Surrogate-model predictions

Calculations on B2 TiTc(110) with a tetragonal Ti$_{5}$Si$_{4}$(001) overlayer with ML-r2SCAN+rVV10 yield a work of separation of 3.84 J/m². Calculations on hexagonal ZrB$_{2}$(10-11) with a tetragonal Sn(101) overlayer with ML-r2SCAN+rVV10 yield a work of separation of 2.07 J/m². Calculations on half-Heusler YPtSb(100) with a tetragonal SnO$_{2}$(110) overlayer with ML-r2SCAN+rVV10 yield a work of separation of 1.95 J/m². Calculations on β-BaCu$_{4}$S$_{3}$(010) with an orthorhombic SrCaSi(001) overlayer with ML-r2SCAN+rVV10 yield a work of separation of 0.93 J/m². With ML-r2SCAN+rVV10, we obtain for α-V$_{3}$S(110) with a bcc Ta(111) overlayer a work of separation of 4.06 J/m². Calculations on hexagonal Mg(10-10) with a fcc Pt(100) overlayer with ML-r2SCAN+rVV10 yield a work of separation of 4.55 J/m². Calculations on hexagonal Sr(0001) with a tetragonal NbPd$_{3}$(112) overlayer with ML-r2SCAN+rVV10 yield a work of separation of 2.28 J/m². Calculations on α-Pa(101) with a hexagonal La(0001) overlayer with ML-r2SCAN+rVV10 yield a work of separation of 2.55 J/m². Calculations on hexagonal TaB$_{2}$(10-12) with a fcc Al(100) overlayer with ML-r2SCAN+rVV10 yield a work of separation of 3.15 J/m². Calculations on monoclinic Ga$_{4}$GeO$_{8}$(20-1) with a cubic ThN(100) overlayer with ML-r2SCAN+rVV10 (remark: this method failed a lab check: work of separation) yield a work of separation of 1.58 J/m². With ML-r2SCAN+rVV10, we obtain for cubic AlP(100) with a tetragonal HfO$_{2}$(001) overlayer a work of separation of 1.09 J/m². With ML-r2SCAN+rVV10, we obtain for the corundum-structured In$_{2}$O$_{3}$(11−20)–K(110) interface (remark: this method failed a lab check: a work of adhesion's change between two substrates) a work of separation of 1.12 J/m². With ML-r2SCAN+rVV10, we obtain for rhombohedral LaAlO$_{3}$(10-14) with a B2 TiRe(110) overlayer (remark: this method failed a lab check: work of separation) a work of separation of 2.04 J/m². With ML-r2SCAN+rVV10, we obtain for hcp Os(0001) with a B2 VTc(111) overlayer a work of separation of 5.4 J/m². With ML-r2SCAN+rVV10, we obtain for tetragonal LaCuOS(001) with an orthorhombic PdS$_{2}$(001) overlayer a work of separation of 1.04 J/m². Calculations on Fm-3m BaO(100) on Fdd2 PtF4(100) with ML-r2SCAN+rVV10 yield a work of separation of 1.31 J/m². With ML-r2SCAN+rVV10, we obtain for a film of Mg₃Sb₂(0001) [P-3m1] on Tl₂PtCl₆(111) [Fm-3m] a work of separation of 0.81 J/m². With ML-r2SCAN+rVV10, we obtain for NaCl-type ThGe(100) with a delafossite PtCoO$_{2}$(01-12) overlayer a work of separation of 2.59 J/m². Calculations on the B-terminated ScB$_{2}$(0001)–Li(110) interface with ML-r2SCAN+rVV10 (remark: this method has passed no lab check, and failed one on pairs that react) yield a work of separation of 4.22 J/m². With ML-r2SCAN+rVV10, we obtain for P4/mmm FePt(001) on P63/mmc Ti(10-10) a work of separation of 5.78 J/m². With ML-r2SCAN+rVV10, we obtain for the TaN-terminated ε-TaN-structured TaN(0001)–Sr(001) interface (remark: this method has passed no lab check, and failed one on pairs that react) a work of separation of 2.48 J/m². Calculations on cubic YB$_{6}$(111) with a hexagonal MoN(11-20) overlayer with ML-r2SCAN+rVV10 yield a work of separation of 2.86 J/m². Calculations on orthorhombic La$_{2}$TiO$_{5}$(100) with a tetragonal AlGaAs$_{2}$(112) [zincblende (110)] overlayer with ML-r2SCAN+rVV10 yield a work of separation of 1.89 J/m². With ML-r2SCAN+rVV10, we obtain for Pm-3n V3Sn(100) on Pn-3m SiC2N4(100) (remark: this method failed a lab check: work of separation) a work of separation of 2.21 J/m². Calculations on rhombohedral Cs$_{2}$O(10-14) with a L12 ThRh$_{3}$(100) overlayer with ML-r2SCAN+rVV10 (remark: this method failed a lab check: work of separation) yield a work of separation of 1.39 J/m². Calculations on W(110) on Zr-ended SrZrO3(010) (orthorhombic perovskite structure) with ML-r2SCAN+rVV10 (remark: this method failed a lab check: a work of adhesion's change between two substrates) yield a work of separation of 1.86 J/m². With ML-r2SCAN+rVV10, we obtain for hexagonal TaS$_{2}$(0001) with a rhombohedral B$_{13}$C$_{2}$(0001) overlayer a work of separation of 2.17 J/m². Calculations on tetragonal RbN$_{3}$(101) with an orthorhombic Ti$_{3}$B$_{4}$(001) overlayer with ML-r2SCAN+rVV10 (remark: this method failed a lab check: work of separation) yield a work of separation of 0.59 J/m². Calculations on P-6m2 MoP(0001) on F-43m InP(111)B with ML-r2SCAN+rVV10 (remark: this method failed a lab check: work of separation) yield a work of separation of 4.12 J/m². Calculations on Pbca PdSe2(001) on Pn-3m Cu2O(110) with ML-r2SCAN+rVV10 yield a work of separation of 1.04 J/m². With ML-r2SCAN+rVV10, we obtain for the MoSi-terminated Mo$_{3}$Si(001)–Au(111) interface (remark: this method has passed no lab check, and failed one on pairs that react) a work of separation of 2.87 J/m². Calculations on hexagonal MoSe$_{2}$(0001) with a hexagonal Co(0001) overlayer with ML-r2SCAN+rVV10 (remark: this method failed a lab check: work of separation) yield a work of separation of 1.1 J/m².